Estimates for ideal, clean interfaces

AgMg(110) on MgWO4(−111) (wolframite structure) by ML-estimated r²SCAN+rVV10 (remark: this method failed a lab check: a work of adhesion's change between two substrates) => work of separation 0.89 J/m²
hexagonal Mg(0001) deposited on monoclinic Pd7Se2(10-1) by ML-estimated r²SCAN+rVV10 => work of separation 2.77 J/m²
hexagonal Ni3N(11-21) deposited on hexagonal MoTe2(0001) by ML-estimated r²SCAN+rVV10 (remark: this method failed a lab check: work of separation) => work of separation 1.17 J/m²
Fe(110)/TaC(001) by ML-estimated r²SCAN+rVV10 (remark: this method has passed no lab check, and failed one on pairs that react) => work of separation 3.38 J/m²